1. RhAg2Zn3 (Cmmm), neutral Va_Ag center, Ag-rich: ML-r2SCAN E_f 0.63 eV
2. Mg7ZrSc5Ta3Zn6 (Pnma): ML-r2SCAN Drude plasma frequency 2.00 eV
3. Nb6Zn2CdPb9O27 (Cc): ML-r²SCAN+U and HSE06 low-frequency dielectric constant 72
4. Ni3Mn2GeO8 (R3c): ML-HSE06 predicted electronic band gap 1.90 eV
5. CuHg2GaS4 (I-4), (101) surface plane: ML-r2SCAN surface formation energy 0.39 J/m²
6. Al4Te3O3 (Pmc21), O and Te on each other's sites, charge: 0: ML-r²SCAN+rVV10 close anti-site pair energy 2.80 eV
7. CaEuMgGaO5 (P212121): ML-HSE06 predicted electronic band gap 3.25 eV
8. ML InSe contacted by Fe(110): ML-r²SCAN+rVV10 with HSE06 band edges (remark: this method failed a lab check) n-type Schottky barrier 0.65 eV
9. amorphous Ga60Sn33Hf7 oxide: ML-r2SCAN (remark: a learned potential made the glass) low-frequency dielectric constant 13.3
10. LaIr2 on AlN(0001): ML-r2SCAN specific interfacial energy 1.83 J/m²
11. PAl7 (R-3m): ML-HSE06 predicted electronic band gap 0.00 eV
12. BrC (P6cc): ML-r2SCAN ion-clamped dielectric constant 3.62
13. a-Al0.8Er0.2O1.5/GaN interface: ML-r²SCAN with hybrid band edges (remark: a learned potential made the glass; this method failed a lab check; 4f levels left out) electron barrier height 2.32 eV
14. LuScV2H4C4O4 (C2), (11-1) surface plane: ML-r²SCAN+rVV10 E_vac − E_VBM 4.90 eV
15. Ag2SbAsN4 (Imma): ML-r2SCAN formation energy per atom 0.26 eV atom⁻¹
16. amorphous Si65N22Ta13: ML-r2SCAN (remark: a learned potential made the glass; the modulus is about 15% above a fully relaxed glass's) modulus of elasticity 118 GPa
17. Ta2AlC in contact with ZnSe(001): ML-r2SCAN specific interfacial energy 0.33 J/m²
18. La32Zn5Pd15Pt4 (I-4): ML-r2SCAN Drude plasma frequency 1.48 eV
19. Zn2VN3 (Cmc21), Ag_Zn center: ML-HSE06 (remark: further charges may be stable) trap level Et − Ev (+1/0) 0.37 eV
20. melt-quenched amorphous Ga0.76Nb0.17Co0.07: ML-r2SCAN (remark: a learned potential made the glass) volumetric mass density 7.09 g/cm3
21. P63/mmc Dy(0001)/Fm-3m MgO(100) stack: ML-r²SCAN+rVV10 with HSE06 band edges (remark: this method failed a lab check; 4f levels left out) n-type Schottky barrier 1.80 eV
22. Pd15AgZn4 (P4/mmm): ML-r2SCAN bulk modulus K 172 GPa
23. TbFeIrO6 (P312), Fe and Ir on each other's sites, charge: 0: ML-r2SCAN close anti-site pair energy 0.87 eV
24. H solute in W at 500 K: ML-r2SCAN grain boundary segregation free energy -1.45 eV